Task: estimate the ML-HSE06 result for a Bi-on-Ag antisite in rhombohedral BiAgSe2 (R-3m) (remark: further charges may be stable).
Answer: donor level (0/1+) above Ev 0.73 eV

Q: What does ML-r²SCAN+rVV10 with HSE06 band edges give for the KCuO2(110)/Ca2Nb2O7(110) heterojunction?
A: The VBO (KCuO2 − Ca2Nb2O7) is -0.87 eV.